Rough figures, taken from calculations and perturbed at random

A vacancy–scandium defect pair (V_O–Sc_Hf) in baddeleyite-type hafnium oxide was studied in approximate HSE, where its pairing energy (Sc_Hf⁰ + V_O²⁺ → (Sc_Hf–V_O)²⁺, isolated defects minus complex) equals 0.55 eV.
A lithium–zirconium defect pair (Liᵢ–Zr_Si) in α-quartz silica (P3₂21) was studied in approximate HSE (remark: the host may rearrange around Zr_Si–Li_i(-1); the host may rearrange around Li_i(-1)), where its pairing energy (Zr_Si⁰ + Liᵢ⁻ → (Zr_Si–Liᵢ)⁻, isolated defects minus complex) equals 1.49 eV.
C on O's site next to Mg on Al's site in α-Al2O3 (R-3c) was studied in approximate HSE (remark: the host may rearrange around C_O–Mg_Al(+3); C_O(+4) may not be converged), where its pairing energy (C_O⁴⁺ + Mg_Al⁻ → (C_O–Mg_Al)³⁺, isolated defects minus complex) equals 2.4 eV.
Within approximate HSE, Hf on Zr's site next to a vacancy of O in monoclinic ZrO2 (P21/c) is found to have a pairing energy (Hf_Zr⁰ + V_O⁻ → (Hf_Zr–V_O)⁻, isolated defects minus complex) of -0.05 eV.